Surrogate-model predictions:

With ML-HSE06 + SOC, we obtain for the interface of AlxGa1−xAs (x = 0.3125) with AlAs1−xPx (x = 0.875), strained to Al0.375Ga0.625P (001) (remark: this method failed a lab check) an electron barrier from the first layer into the second of -0.52 eV. Calculations on the interface of Al0.4375Ga0.5625As0.0625Sb0.9375 with CdS1−xSex (x = 0.75), strained to In0.8125Al0.1875As (001) with ML-HSE06 + SOC (remark: this method failed a lab check) yield an electron barrier from the first layer into the second of -1.11 eV. With ML-HSE06 + SOC, we obtain for the interface of AlxGa1−xN (x = 0.5625) with InxGa1−xN (x = 0.125), strained to GaN (10−10) (remark: this method failed a lab check) an electron barrier from the first layer into the second of -0.88 eV. With ML-HSE06 + SOC, we obtain for the interface of InAs1−xPx (x = 0.375) with GaSb, strained to InP (001) (remark: this method failed a lab check) an electron barrier from the first layer into the second of 0.86 eV. With ML-HSE06 + SOC, we obtain for In0.3125Al0.6875As0.5P0.5/AlAs0.75Sb0.25 on GaAs(110) (remark: this method failed a lab check) an electron barrier from the first layer into the second of -0.13 eV. With ML-HSE06 + SOC, we obtain for the interface of In0.8125Ga0.1875As0.3125P0.6875 with In0.5625Al0.1875Ga0.25As0.8125P0.1875, strained to In0.375Al0.625As (001) (remark: this method failed a lab check) an electron barrier from the first layer into the second of 0.06 eV. Calculations on the interface of Si1−xGex (x = 0.65625) with Si1−xGex (x = 0.6875), strained to Si (001) with ML-HSE06 + SOC (remark: this method failed a lab check) yield an electron barrier from the first layer into the second of 0.01 eV. With ML-HSE06 + SOC, we obtain for the interface of InxGa1−xSb (x = 0.25) with In0.375Al0.625As0.625Sb0.375, strained to InAs (001) (remark: this method failed a lab check) an electron barrier from the first layer into the second of 0.09 eV.